Task: estimate the ML-r²SCAN with HSE06 band edges result for GaN (000-1) covered by Eu (remark: this method failed a lab check).
Answer: electron barrier 1.0 eV

Task: estimate the ML-r²SCAN with HSE06 band edges result for diamond (111) covered by Pt$_2$Ge (remark: this method failed a lab check).
Answer: electron barrier 4.3 eV